Zr<sub>3</sub>AgO in Cmcm
functional: ML-DFT-r2SCAN
phonon-limited resistivity at 300 K: 84 μΩ cm

Y<sub>3</sub>ZrN<sub>4</sub> in I4<sub>1</sub>/acd
functional: ML-DFT-r2SCAN
phonon-limited resistivity at 300 K: 20.0 μΩ cm

Y<sub>3</sub>AlRu in Pm-3m
functional: ML-DFT-r2SCAN
phonon-limited resistivity at 300 K: 58 μΩ cm

Zr<sub>2</sub>MoN<sub>2</sub> in P4/nmm
functional: ML-DFT-PBEsol
phonon-limited resistivity at 300 K: 12.8 μΩ cm

Pt<sub>8</sub>Co in I4/mmm
functional: ML-DFT-PBEsol
phonon-limited resistivity at 300 K: 9.6 μΩ cm

Ti<sub>3</sub>IrPt<sub>3</sub>Rh<sub>2</sub> in P4/mmm
functional: ML-DFT-r2SCAN
phonon-limited resistivity at 300 K: 20.5 μΩ cm

Nb<sub>4</sub>CS<sub>5</sub> in C2/m
functional: ML-PBEsol+SOC
phonon-limited resistivity at 300 K: 113 μΩ cm

Zn<sub>2</sub>VAl in Fm-3m
functional: ML-DFT-PBEsol
phonon-limited resistivity at 300 K: 26.8 μΩ cm

FeRh2 in C2/m
functional: ML-DFT-PBEsol
phonon-limited resistivity at 300 K: 27.8 μΩ cm

PtRh<sub>2</sub>Si<sub>2</sub> in I4/mmm
functional: ML-DFT-r2SCAN
phonon-limited resistivity at 300 K: 8.9 μΩ cm

Rh<sub>4</sub>Si<sub>7</sub>P in P-43m
functional: ML-DFT-PBEsol
phonon-limited resistivity at 300 K: 23.5 μΩ cm

SrHfTa2Ti7Os2 in I4/mmm
functional: ML-DFT-r2SCAN
phonon-limited resistivity at 300 K: 73 μΩ cm

MoSr<sub>3</sub> in Pm-3m
functional: ML-DFT-r2SCAN
phonon-limited resistivity at 300 K: 37.5 μΩ cm

Sr<sub>2</sub>ZnZr<sub>7</sub> in C2/m
functional: ML-DFT-PBEsol
phonon-limited resistivity at 300 K: 126 μΩ cm

ordered Ti<sub>0.5</sub>Hf<sub>0.5</sub>B<sub>2</sub> in P6/mmm
functional: ML-DFT-r2SCAN
phonon-limited resistivity at 300 K: 5.9 μΩ cm

In<sub>2</sub>PbP<sub>2</sub> in P6<sub>3</sub>/mmc
functional: ML-DFT-r2SCAN
phonon-limited resistivity at 300 K: 49 μΩ cm